Estimated by a model fitted to DFT

LiBr (100)/CaCN2 (01-12)
functional: estimated r2SCAN+rVV10
interfacial work of separation: 0.4 J/m2

Ti6O (0001)/NdZn (110)
functional: estimated r2SCAN+rVV10
interfacial work of separation: 2.9 J/m2

BaI2 (100)/BaSe3 (001)
functional: estimated r2SCAN+rVV10
interfacial work of separation: 0.6 J/m2

SrF2 (111) (fluorite type) with a Hf (0001) overlayer
functional: estimated r2SCAN+rVV10
remark: this method failed a lab check: a work of adhesion's change between two substrates
interfacial work of separation: 0.8 J/m2

TaSb2 (001)/MgAu (100)
functional: estimated r2SCAN+rVV10
interfacial work of separation: 2.2 J/m2

YSi (010)/Ca2PI (0001)
functional: estimated r2SCAN+rVV10
remark: this method failed a lab check: work of separation
interfacial work of separation: 0.5 J/m2

SrNbO3 (010)/monoclinic Al2O3 (100)
functional: estimated r2SCAN+rVV10
remark: this method failed a lab check: work of separation
interfacial work of separation: 1.8 J/m2

Ni2Ge (001)/YPt3 (111)
functional: estimated r2SCAN+rVV10
interfacial work of separation: 3.5 J/m2

Nb3Sn (100)/Pd (110)
functional: estimated r2SCAN+rVV10
interfacial work of separation: 5 J/m2

Pcca BiGaO3(100) on Pnna GeAsSe(001)
functional: estimated r2SCAN+rVV10
interfacial work of separation: 0.4 J/m2

KErS2 (0001)/RbHoS2 (0001)
functional: estimated r2SCAN+rVV10
interfacial work of separation: 1.3 J/m2

Pd (111)/Y2Si2O7 (110)
functional: estimated r2SCAN+rVV10
remark: this method failed a lab check: work of separation
interfacial work of separation: 1.1 J/m2